Approximate values from a learned model for known or invented materials (not calculations)

Fm-3m NaH(100) on Fm-3m YN(100) by ML-r2SCAN+rVV10 with HSE06 band edges => barrier height for holes going from NaH to YN -1.9 eV
BaPt2O5 [C2/c] by ML-DFT-r2SCAN => estimated bandgap 0.9 eV
Fd-3m ZnAl2O4(111) on I41/amd TbPO4(100) by ML-r2SCAN+rVV10 (remark: this method failed a lab check) => work of interfacial separation 1.8 J/m2
KRaHgAs [F-43m] by ML-r2SCAN+rVV10 => isotopically pure average lattice thermal conductivity at 300 K (r2SCAN, BTE) 0.7 W/mK
a-S0.74Se0.15Ge0.11 by ML-DFT-r2SCAN (remark: a learned potential made the glass) => static dielectric constant 5.3
amorphous In35As10Se55 by ML-r2SCAN+rVV10 (remark: a learned potential made the glass) => elastic modulus 32 GPa
Mg4PCl5(010) slab [Cmmm] by ML-DFT-r2SCAN => ionization potential (IP) 5.3 eV
KCeGa2Hg3Au [Cmcm] by ML-DFT-r2SCAN => ω_p 3.0 eV
amorphous HfO2 covered by crystalline Nb3HfC4 by ML-DFT-r2SCAN (remark: a learned potential made the glass; this method failed a lab check) => effective work function of the metal on the dielectric 4.1 eV
V3Al4Ni6 [R-3m] by ML-DFT-r2SCAN => formation energy from the elements -0.4 eV per atom
Ag3Sn2Ge3P6 [I-43m], S incorporated on the P sublattice, in the growth limit that most favours this defect by ML-r2SCAN with HSE06 band edges (remark: further charges may be stable) => formation energy for E_F in the middle of the band gap 1.3 eV
film of Fe3Al2Si4 (010) [Cmcm] on Sb2Te3 (0001) [R-3m] by ML-r2SCAN+rVV10 with HSE06 band edges (remark: this method failed a lab check) => n-type Schottky barrier height -0.2 eV
Li3Sr4CuAs4 [P63/mmc], Li migration by the interstitial mechanism, charge: 2, path: the easiest by ML-HSE06 on a learned potential's paths => diffusion energy barrier 0.5 eV
VB2 on ZnTe(001) by ML-DFT-r2SCAN => γ_int 1.9 J/m2
GaAs/AlAs0.4375Sb0.5625 on InP(001) by ML-HSE06 + SOC (remark: this method failed a lab check) => barrier height for holes going from GaAs to AlAs0.4375Sb0.5625 0.1 eV
SiAs2Se7(0001) slab [P1], from the bulk band edges by ML-r2SCAN+rVV10 => ionization potential (IP) 5.7 eV
amorphous In82Si14Co4 oxide by ML-DFT-r2SCAN (remark: a learned potential made the glass) => static dielectric constant 15
ZrO2 (210) (polar orthorhombic hafnia type)–Sb (0001) interface by ML-r2SCAN+rVV10 with HSE06 band edges => n-type Schottky barrier height 2.5 eV
NaSrHfSbO6 [F-43m] by ML-r2SCAN+U (remark: without LO-TO splitting) => maximum zone-center phonon frequency (no LO-TO splitting) 869 cm⁻¹
TaC (100)/1L-arsenene junction by ML-r2SCAN+rVV10 with HSE06 band edges (remark: this method failed a lab check) => n-type Schottky barrier height 0.3 eV
AlMgTl [P63/mmc] by ML-DFT-r2SCAN => shear modulus G 13 GPa
LiSn2F9 [P-3c1] by ML-DD-r2SCANH with spin-orbit coupling => estimated bandgap 10.4 eV
La3GaO6 [Cmc21], Zr on La's site, in the growth that favours it most by ML-r2SCAN with HSE06 band edges (remark: further charges may be stable) => formation energy for E_F in the middle of the band gap 0.5 eV
SrYGe2P2Pd4 [P4/m] by ML-DFT-r2SCAN => estimated bandgap 0.0 eV